Mn(OH)Br in Pnma, (001) surface, from the bulk band edges; ML-HSE06; ionization potential 6.6 eV
BaRaAs2F14 in P-421m, (001) surface, from the bulk band edges; ML-HSE06; ionization potential 11.0 eV
Na2AgNbS4 in Fddd, (111) surface, from the bulk band edges; ML-r2SCAN+rVV10; ionization potential 5.0 eV
Li3AlF6 in P21/c, (011) surface, from the bulk band edges; ML-HSE06; ionization potential 10.4 eV
ScSiO$_{3}$ in P-31m, (0001) facet, from the bulk band edges; ML-HSE06; ionization potential 6.4 eV
CaFe2O4-type SrIn$_{2}$O$_{4}$, (102) facet, from the bulk band edges; ML-r2SCAN; ionization potential 6.1 eV
orthorhombic GdVO$_{3}$, (112) facet, from the bulk band edges; ML-r2SCAN+U; ionization potential 4.4 eV
M'-type GdTaO$_{4}$, (010) facet, from the bulk band edges; ML-HSE06; ionization potential 8.6 eV
FrLaZnTe$_{3}$ (francium lanthanum zinc telluride) in Cmcm, (130) facet, from the bulk band edges; ML-HSE06; ionization potential 4.8 eV
PaNb$_{3}$V$_{3}$SbO$_{20}$ in C2, (001) facet, from the bulk band edges; ML-HSE06; ionization potential 9.5 eV
CaSn$_{2}$S$_{3}$ (calcium tin sulfide) in R3, (10-14) facet, from the bulk band edges; ML-r2SCAN+rVV10; ionization potential 4.3 eV
In7SbSe20 in I-4, (100) surface, from the bulk band edges; ML-HSE06; ionization potential 6.1 eV